Machine-learning estimates, not calculations

1. CaF2 (Fm-3m), Sn migration by the interstitial mechanism, fluorite-type, charge 0: ML-estimated r2SCAN migration barrier 0.78 eV
2. monoclinic HfO2, Nb on Hf's site next to Ti on Hf's site: ML-predicted HSE06 binding energy of the 0 complex 0.34 eV
3. cubic In2O3, substitutional Cu on the In sublattice beside Ca on the In site: ML-predicted HSE06 (remark: shallow levels aren't counted) transition level below conduction band (-1/-2) 0.79 eV
4. beta-Ga2O3 (C2/m), nearest-neighbour pair of the Sc_Ga substitutional defect and the Li interstitial: ML-predicted HSE06 binding energy (positive if they attract) (Sc_Ga(0) + Li_i(+1) → Sc_Ga–Li_i(+1)) 0.06 eV
5. wurtzite GaN (P63mc), interstitial Na paired with substitutional Mg on the Ga site at nearest-neighbour distance: ML-estimated HSE06 reaction energy gain for Mg_Ga(-1) + Na_i(+1) → Mg_Ga–Na_i(0) 0.61 eV
6. 2H-WSe2 (P63/mmc), complex of substitutional B on the W sublattice and a Na interstitial: surrogate HSE06 binding energy with pair and constituents neutral 1.92 eV
7. θ-Al2O3, nearest-neighbor pair of a H interstitial and C substituting for O: surrogate HSE06 binding energy (positive if they attract) (C_O(+4) + H_i(+1) → C_O–H_i(+5)) -1.61 eV
8. 4H-SiC, nearest-neighbor pair of Sn on the C site and B at a Si site: estimated HSE06 (remark: shallow levels aren't counted) (0/-1) level measured from the valence band maximum 1.56 eV
9. Ge-I, As_Ge-Cr_i complex: estimated HSE06 (remark: shallow levels aren't counted) transition level above valence band (+2/+1) 0.3 eV
10. monoclinic ZrO2, Mo_Zr-W_Zr complex: estimated HSE06 fixed-charge binding energy for Mo_Zr(0) + W_Zr(+1) → Mo_Zr–W_Zr(+1) 0.18 eV
11. B4 ZnO, N_i defect in the first coordination shell of a single Cu atom replacing Zn: ML-predicted HSE06 binding energy for all-neutral constituents 0.64 eV
12. silicon, Ge_Si-Pd_Si complex: surrogate HSE06 complex binding energy for total charge 0 0.1 eV